Neural-network predictions (not calculations).

1. Hg0.125Mg0.875S/Ge on AlP(001): ML-HSE06 with spin–orbit coupling predicted first layer's gap 3.23 eV
2. AlSb₀.₅P₀.₅/MgTe₀.₅₆₂₅S₀.₄₃₇₅ heterojunction, strained to InP (001): ML-HSE06 with spin–orbit coupling predicted first layer's gap 1.40 eV
3. In0.875Ga0.125As/In0.875Al0.0625Ga0.0625P on InP(001): ML-HSE06 with spin–orbit coupling predicted first layer's gap 0.367 eV
4. cadmium sulfide/In₀.₄₃₇₅Al₀.₄₃₇₅Ga₀.₁₂₅P heterojunction, strained to InP (001): ML-HSE06 with spin–orbit coupling predicted first layer's gap 2.09 eV